ML-r2SCAN+rVV10 gives CuAu(101) in contact with YVO4(110) (zircon type) (remark: this method failed a lab check) a contact angle of 124 degrees. ML-r2SCAN gives ZrZnGe8Pd4Pt6 [P3m1] an interband ε2 (3 eV) of 14.3. ML-r2SCAN shifted to the HSE06 gap gives Ag2TePb2SeF2 [R3m] a refractive index at 589 nm (across c) of 3.72. ML-r2SCAN gives C12H8N6 [P1] a widest phonon gap of 1284 cm-1. ML-r2SCAN predicts that Na5PTe6 [C2/m] has a least unscreened plasma energy over polarisations of 0.84 eV. ML-r2SCAN gives SAuGe4 [P2/m] a permittivity at 633 nm (ε1) of 8.8. ML-r2SCAN gives CuRh4GaSe8 [Pbca] (at a temperature of 300 K) a median speed (heat carriers) of 2.40 km/s. ML-r2SCAN+rVV10 shifted to the HSE06 gap gives Ga3Hg6PoAsCl16 [P2_1/c] an efficiency of an ideal solar cell 0.5 μm thick by direct absorption of 2.4 %.